Neural-network predictions (not calculations).

Calculations on Sm6Zn3Cd5Te7Se10 (P-1, triclinic) with ML-r2SCAN+rVV10 yield a hole effective mass of 0.70 m_e.
Calculations on NiUTe2O8 (P21/c) with ML-r2SCAN+rVV10 yield a hole effective mass of 3.8 m_e.
With ML-r2SCAN meta-GGA, we obtain for Sr2ZnF6 (strontium zinc fluoride) (P2_1/c, monoclinic) a hole effective mass of 18.8 m_e.
With ML-r2SCAN meta-GGA, we obtain for RbCa3TlZnF12 (P-1, triclinic) a hole effective mass of 11.7 m_e.
With ML-r2SCAN+rVV10, we obtain for C8H15ClN2O (P4mm, tetragonal) a hole effective mass of 7.1 m_e.
Calculations on SrAs2O6 (C2/c, monoclinic) with ML-r2SCAN meta-GGA yield a hole effective mass of 2.53 m_e.
With ML-r2SCAN+rVV10, we obtain for C7H4N2F2 (P-1, triclinic) a hole effective mass of 5.8 m_e.
Calculations on Cs2SrTa2O7 (cesium strontium tantalum oxide) (C2/m, monoclinic) with ML-r2SCAN meta-GGA yield a hole effective mass of 3.8 m_e.
Calculations on Li2Ho2B2TeO10 (P2_1/c, monoclinic) with ML-r2SCAN meta-GGA yield a hole effective mass of 11.7 m_e.
Calculations on SrY2S4 (strontium yttrium sulfide) (P2_12_12_1, orthorhombic) with ML-r2SCAN+rVV10 yield a hole effective mass of 1.20 m_e.
With ML-r2SCAN+rVV10, we obtain for CsRb2K3Cl6 (C2/m) a hole effective mass of 5.1 m_e.
Calculations on Rb2U2Tl2Br5Cl5 (Pnma, orthorhombic) with ML-r2SCAN+U+rVV10 yield a hole effective mass of 28.4 m_e.
With ML-r2SCAN meta-GGA, we obtain for Pr2SbO5F (P2_1/c, monoclinic) a hole effective mass of 5.7 m_e.
Calculations on BaZnV2O7 (P21/c) with ML-r2SCAN meta-GGA yield a hole effective mass of 8.3 m_e.
With ML-r2SCAN meta-GGA, we obtain for Bi3Sn5Cl19 (C2/m) a hole effective mass of 3.12 m_e.
Calculations on Ba2PBr (R-3m, rhombohedral) with ML-r2SCAN+rVV10 yield a hole effective mass of 5.1 m_e.
Calculations on LiTlHPO3 (C2, monoclinic) with ML-r2SCAN+rVV10 yield a hole effective mass of 2.18 m_e.
Calculations on GeNbO4 (P2_1/c, monoclinic) with ML-r2SCAN meta-GGA yield a hole effective mass of 2.39 m_e.
With ML-r2SCAN meta-GGA, we obtain for NaC3H2O3N3·H2O (P-1, triclinic) a hole effective mass of 13.5 m_e.
With ML-r2SCAN+rVV10, we obtain for NaAlClBr3 (P1, triclinic) a hole effective mass of 4.4 m_e.
Calculations on Cs3Mg2H7 (I4/mmm) with ML-r2SCAN meta-GGA yield a hole effective mass of 1.35 m_e.
With ML-r2SCAN+rVV10, we obtain for C18H22Nb2O10 (P-1) a hole effective mass of 8.5 m_e.
With ML-r2SCAN meta-GGA, we obtain for SrCd3Ti4O12 (strontium cadmium titanium oxide) (P2/m, monoclinic) a hole effective mass of 2.16 m_e.
Calculations on KEu(P2O4)2·4H2O (C2/c, monoclinic) with ML-r2SCAN+rVV10 yield a hole effective mass of 22.1 m_e.
Calculations on BiPSe3 (R3c, rhombohedral) with ML-r2SCAN meta-GGA yield a hole effective mass of 0.85 m_e.
With ML-r2SCAN+U, we obtain for Sr2MnTiO6 (Fm-3m) a hole effective mass of 1.80 m_e.
With ML-r2SCAN meta-GGA, we obtain for CsC2N7O6 (C2/c, monoclinic) a hole effective mass of 20.0 m_e.
With ML-r2SCAN meta-GGA, we obtain for strontium pyroniobate (Sr2Nb2O7) (C2/c, monoclinic) a hole effective mass of 5.5 m_e.
With ML-r2SCAN, averaged at 300 K, over all directions, we obtain for Ge2BaO5 (Cmcm) a direction-averaged hole mass of 2.30 m_e.
With ML-r2SCAN meta-GGA, we obtain for Mn3V4CoMo2O16 (P21/c) a hole effective mass of 10.3 m_e.
With ML-r2SCAN+rVV10, we obtain for K9Na3Ga4As8 (potassium sodium gallium arsenide) (Ibam, orthorhombic) a hole effective mass of 2.12 m_e.
With ML-r2SCAN meta-GGA, we obtain for LiAcVN3 (lithium actinium vanadium nitride) (Cmcm, orthorhombic) a hole effective mass of 0.80 m_e.